Surrogate-model predictions for known or invented materials:

Task: estimate the ML model of a dielectric-dependent hybrid + SOC result for CaSnO3/NaTaO3 on LaAl0.5Ga0.5O3(001) (remark: this method failed a lab check).
Answer: valence-band edge of CaSnO₃ above that of NaTaO₃ -0.28 eV

Task: estimate the ML model of a dielectric-dependent hybrid + SOC result for Ca0.5Pb0.5Zr0.5Sn0.5O3/CaSnO3 on PbZr0.25Ti0.75O3(001) (remark: this method failed a lab check).
Answer: valence-band edge of Ca₀.₅Pb₀.₅Zr₀.₅Sn₀.₅O₃ above that of CaSnO₃ 1.69 eV

Q: What does an ML model of a dielectric-dependent hybrid + SOC give for the interface of BaTiO₃ with LaGaO₃, (001) orientation, at the in-plane lattice constant of SrTiO₃ (remark: this method failed a lab check)?
A: The valence-band edge of BaTiO₃ above that of LaGaO₃ is 0.43 eV.

Task: estimate the ML model of a dielectric-dependent hybrid + SOC result for the interface of Ca₀.₅Pb₀.₅Hf₀.₂₅Sn₀.₇₅O₃ with BaTiO₃, (001) orientation, at the in-plane lattice constant of PbSnO₃ (remark: this method failed a lab check).
Answer: valence-band edge of Ca₀.₅Pb₀.₅Hf₀.₂₅Sn₀.₇₅O₃ above that of BaTiO₃ 0.42 eV

Task: estimate the ML model of a dielectric-dependent hybrid + SOC result for the interface of KTa₀.₅Nb₀.₅O₃ with CaSn₀.₅Ge₀.₅O₃, (001) orientation, at the in-plane lattice constant of KTa₀.₇₅Nb₀.₂₅O₃ (remark: this method failed a lab check).
Answer: valence-band edge of KTa₀.₅Nb₀.₅O₃ above that of CaSn₀.₅Ge₀.₅O₃ 0.42 eV

Q: What does an ML model of a dielectric-dependent hybrid + SOC give for the interface of KTaO₃ with LaInO₃, (001) orientation, at the in-plane lattice constant of Ba₀.₅Ca₀.₅SnO₃ (remark: this method failed a lab check)?
A: The valence-band edge of KTaO₃ above that of LaInO₃ is -0.13 eV.

Q: What does an ML model of a dielectric-dependent hybrid + SOC give for β-Al0.25Ga1.75O3/β-Al1.25In0.25Ga0.5O3 on β-Ga2O3(010) (remark: this method failed a lab check)?
A: The valence-band edge of β-Al₀.₂₅Ga₁.₇₅O₃ above that of β-Al₁.₂₅In₀.₂₅Ga₀.₅O₃ is 0.17 eV.

Task: estimate the ML model of a dielectric-dependent hybrid + SOC result for the interface of Ba₀.₅Pb₀.₅Zr₀.₂₅Ti₀.₇₅O₃ with Ba₀.₅Ca₀.₅TiO₃, (001) orientation, at the in-plane lattice constant of SrTiO₃ (remark: this method failed a lab check).
Answer: valence-band edge of Ba₀.₅Pb₀.₅Zr₀.₂₅Ti₀.₇₅O₃ above that of Ba₀.₅Ca₀.₅TiO₃ 0.70 eV

Task: estimate the ML model of a dielectric-dependent hybrid + SOC result for the interface of β-(In₀.₁₂₅Ga₀.₈₇₅)₂O₃ with β-AlGaO₃, (2̄01) orientation, at the in-plane lattice constant of β-Al₁.₅In₀.₅O₃ (remark: this method failed a lab check).
Answer: valence-band edge of β-In₀.₂₅Ga₁.₇₅O₃ above that of β-AlGaO₃ 0.30 eV

Task: estimate the ML model of a dielectric-dependent hybrid + SOC result for the interface of SrTi₀.₇₅Ge₀.₂₅O₃ with SrGeO₃, (001) orientation, at the in-plane lattice constant of SrTiO₃ (remark: this method failed a lab check).
Answer: valence-band edge of SrTi₀.₇₅Ge₀.₂₅O₃ above that of SrGeO₃ 0.04 eV

Q: What does an ML model of a dielectric-dependent hybrid + SOC give for the interface of PbTiO₃ with Sr₀.₅Pb₀.₅TiO₃, (001) orientation, at the in-plane lattice constant of K₀.₅Ag₀.₅TaO₃ (remark: this method failed a lab check)?
A: The valence-band edge of PbTiO₃ above that of Sr₀.₅Pb₀.₅TiO₃ is 0.08 eV.

Task: estimate the ML model of a dielectric-dependent hybrid + SOC result for the interface of LaGa₀.₂₅Sc₀.₇₅O₃ with BaSn₀.₂₅Ti₀.₇₅O₃, (001) orientation, at the in-plane lattice constant of PrScO₃ (remark: this method failed a lab check).
Answer: valence-band edge of LaGa₀.₂₅Sc₀.₇₅O₃ above that of BaSn₀.₂₅Ti₀.₇₅O₃ -0.02 eV